# A fitted model's guesses for possibly hypothetical materials (not simulated directly)

With ML-r2SCAN with spin–orbit coupling, we obtain for Cs$_{2}$SrTeSe (space group P2$_{1}$/m) a conduction band spin splitting parameter α$_{c}$ of 0.000 eV Å.
Calculations on USc$_{2}$O$_{6}$ (space group C2/c) with ML-r2SCAN with spin–orbit coupling yield a conduction band spin splitting parameter α$_{c}$ of 0.000 eV Å.
With ML-r2SCAN with spin–orbit coupling, we obtain for Sb2TeS2 (space group Pnma) a conduction band spin splitting parameter α$_{c}$ of 0.000 eV Å.
Calculations on C15H15N5O2 (space group P-1) with ML-r2SCAN with spin–orbit coupling yield a conduction band spin splitting parameter α$_{c}$ of 0.000 eV Å.
With ML-r2SCAN with spin–orbit coupling, we obtain for MgBH$_{3}$ (space group Pnma) a conduction band spin splitting parameter α$_{c}$ of 0.000 eV Å.
With ML-r2SCAN with spin–orbit coupling, we obtain for SrCaMg2O4 (space group Cmmm) a conduction band spin splitting parameter α$_{c}$ of 0.000 eV Å.
With ML-r2SCAN with spin–orbit coupling, we obtain for LaGaPt2F14 (space group P21/c) a conduction band spin splitting parameter α$_{c}$ of 0.000 eV Å.
With ML-r2SCAN with spin–orbit coupling, we obtain for KNaCeCl6 (space group P3m1) a conduction band spin splitting parameter α$_{c}$ of 0.053 eV Å.
With ML-r2SCAN with spin–orbit coupling, we obtain for LaHf6Al3N12 (space group R-3c) a conduction band spin splitting parameter α$_{c}$ of 0.000 eV Å.
With ML-r2SCAN with spin–orbit coupling, we obtain for C$_{13}$H$_{15}$ITe (space group P$\bar{1}$) a conduction band spin splitting parameter α$_{c}$ of 0.000 eV Å.
With ML-r2SCAN with spin–orbit coupling, we obtain for C$_{4}$H$_{16}$As$_{10}$O$_{6}$S (space group P$\bar{1}$) a conduction band spin splitting parameter α$_{c}$ of 0.000 eV Å.
Calculations on calcium metaphosphate (space group P$\bar{3}$1m) with ML-r2SCAN with spin–orbit coupling yield a conduction band spin splitting parameter α$_{c}$ of 0.000 eV Å.
Calculations on TaNbPt2Ga2 (space group Pm) with ML-r2SCAN with spin–orbit coupling yield a conduction band spin splitting parameter α$_{c}$ of 0.104 eV Å.
Calculations on YSbO$_{3}$ (space group R3m) with ML-r2SCAN with spin–orbit coupling yield a conduction band spin splitting parameter α$_{c}$ of 0.125 eV Å.
With ML-r2SCAN with spin–orbit coupling, we obtain for CdSiO3 (space group P21/c) a conduction band spin splitting parameter α$_{c}$ of 0.000 eV Å.
Calculations on Cs$_{4}$La$_{3}$YO$_{8}$ (space group R$\bar{3}$m) with ML-r2SCAN with spin–orbit coupling yield a conduction band spin splitting parameter α$_{c}$ of 0.000 eV Å.
Calculations on CsNbTe$_{2}$ (space group P6$_{3}$/mmc) with ML-r2SCAN with spin–orbit coupling yield a conduction band spin splitting parameter α$_{c}$ of 0.000 eV Å.
Calculations on YHfPbSF7 (space group R3c) with ML-r2SCAN with spin–orbit coupling yield a conduction band spin splitting parameter α$_{c}$ of 0.389 eV Å.
Calculations on CsRb$_{2}$AgS$_{2}$ (space group Pnnm) with ML-r2SCAN with spin–orbit coupling yield a conduction band spin splitting parameter α$_{c}$ of 0.000 eV Å.
Calculations on RbNiPS$_{4}$ (space group I4/mcm) with ML-r2SCAN with spin–orbit coupling yield a conduction band spin splitting parameter α$_{c}$ of 0.000 eV Å.
Calculations on Ga$_{2}$(CN$_{2}$)$_{3}$ (space group R$\bar{3}$c) with ML-r2SCAN with spin–orbit coupling yield a conduction band spin splitting parameter α$_{c}$ of 0.000 eV Å.
Calculations on ordered Mg$_{0.5}$Cd$_{0.5}$S (space group Pmma) with ML-r2SCAN with spin–orbit coupling yield a conduction band spin splitting parameter α$_{c}$ of 0.000 eV Å.
Calculations on C$_{8}$H$_{20}$RhO$_{4}$P$_{2}$S$_{4}$ (space group P2$_{1}$/c) with ML-r2SCAN with spin–orbit coupling yield a conduction band spin splitting parameter α$_{c}$ of 0.000 eV Å.
With ML-r2SCAN with spin–orbit coupling, we obtain for Rb$_{3}$Sc$_{2}$PuS$_{6}$ (space group C2/m) a conduction band spin splitting parameter α$_{c}$ of 0.000 eV Å.